Q: What does ML-r2SCAN+rVV10 give for the (0001) surface of Gd₄NaS₅ (space group R3̄m)?
A: The workfunction is 1.70 eV.

Task: estimate the ML model of the study of adsorption in HSE06 (starting from r2SCAN's structures) result for the (001) surface of AlCu₅Ge (space group I4/mmm).
Answer: HSE06 adsorption energy of HCOO -1.15 eV

Q: What does ML-DFT-r2SCAN give for IrMgZn (space group Imma)?
A: The shear modulus of elasticity is 65 GPa.

Q: What does ML-HSE06 + SOC give for the In₀.₆₈₇₅Ga₀.₃₁₂₅As₀.₈₁₂₅P₀.₁₈₇₅–In₀.₁₂₅Ga₀.₈₇₅As₀.₆₈₇₅Sb₀.₃₁₂₅ heterointerface, strained to InP (110) (remark: this method failed a lab check)?
A: The conduction-band edge of In₀.₁₂₅Ga₀.₈₇₅As₀.₆₈₇₅Sb₀.₃₁₂₅ above that of In₀.₆₈₇₅Ga₀.₃₁₂₅As₀.₈₁₂₅P₀.₁₈₇₅ is 0.21 eV.

Task: estimate the ML-r2SCAN+rVV10 result for the Co(0001)–Ti-terminated Mn5Si3-structured Ti₅Si₃(101̄1) interface (remark: this method failed a lab check).
Answer: separation work 3.94 J m⁻²

Q: What does ML-DFT-r2SCAN give for TaZn4Ga4 (space group I4/mmm)?
A: The predicted energy gap is 0.00 eV.

Task: estimate the ML-DFT-r2SCAN result for Sr2CaTe2F2 (space group P-4m2) (at 300 K).
Answer: lattice thermal conductivity without isotope scattering 2.60 W/m·K

Task: estimate the ML-r2SCAN+U result for Ca₃Fe₂O₉Te (space group P3̄m1) (remark: without LO-TO splitting).
Answer: top zone-centre optical mode 794 cm-1

Q: What does ML-HSE06 + SOC give for the In₀.₁₈₇₅Ga₀.₈₁₂₅Sb–InAs₀.₈₁₂₅P₀.₁₈₇₅ heterointerface, strained to Al₀.₁₈₇₅Ga₀.₈₁₂₅Sb (001) (remark: this method failed a lab check)?
A: The valence-band edge of In₀.₁₈₇₅Ga₀.₈₁₂₅Sb above that of InAs₀.₈₁₂₅P₀.₁₈₇₅ is 0.66 eV.

Q: What does ML-DFT-r2SCAN give for Hf₃Mn₂Ni (space group P4/mmm)?
A: The formation energy is -0.16 eV atom⁻¹.

Task: estimate the ML-r2SCAN+U result for Gd₂O₆TiZn (space group R3m) (at 300 K).
Answer: lattice thermal conductivity without isotope scattering 3.6 W/m·K

Task: estimate the ML-DFT-r2SCAN result for AlC₂In₄Si₆V₆ (space group Imma).
Answer: formation energy -0.30 eV atom⁻¹

Q: What does ML-r2SCAN+rVV10 with HSE06 band edges give for a Sc₂C(0001) contact on MgF₂(100) (remark: this method failed a lab check)?
A: The n-type Schottky barrier height is 1.81 eV.

Q: What does ML-DFT-r2SCAN give for N₄Ti₆Zn (space group Cmcm)?
A: The predicted energy gap is 0.00 eV.

Q: What does ML-r2SCAN+U give for Ac₂MnO₆Si (space group C2/m)?
A: The effective hole mass is 3.3 m0.

Q: What does ML-r2SCAN+rVV10 give for Yb(IO₃)₃·2H₂O (space group P1̄)?
A: The effective hole mass is 11.6 m0.

Q: What does ML-DFT-r2SCAN give for Ge₄La₃MnScZr₆ (space group F4̄3m)?
A: The formation energy is -0.50 eV atom⁻¹.

Q: What does ML-DFT-HSE06 give for Er2(CN2)NI (space group Cmc21) (remark: 4f levels left out)?
A: The predicted energy gap is 3.23 eV.

Q: What does ML-DFT-r2SCAN give for AsC₂Cd₃RbS₂Si₂ (space group P1̄)?
A: The ion-clamped dielectric constant is 6.42.

Q: What does ML-r2SCAN+rVV10 give for glassy TaSiON (24.7 at.% Ta, 5.1 at.% Si, 66.7 at.% O and 3.5 at.% N) (remark: a learned potential made the glass)?
A: The formation energy per atom is -2.93 eV atom⁻¹.

Task: estimate the ML-r2SCAN+rVV10 with HSE06 band edges result for P-3m1 ZrS2(0001) on Fm-3m LiCl(100).
Answer: valence-band edge of ZrS₂ above that of LiCl 1.02 eV

Q: What does ML-DFT-HSE06 give for CoMnO₆SbSc (space group R3)?
A: The ion-clamped dielectric constant is 4.41.

Q: What does ML-DFT-HSE06 give for the (010) surface of Na₂O₅Si₂ (space group P2/c) (from the bulk band edges)?
A: The ionization potential (IP) is 7.06 eV.

Q: What does ML-r2SCAN+rVV10 on a learned potential's paths give for Rb migration by the vacancy mechanism in RbErS2 (space group P63/mmc) (charge: 1, path: the easiest)?
A: The migration barrier is 0.56 eV.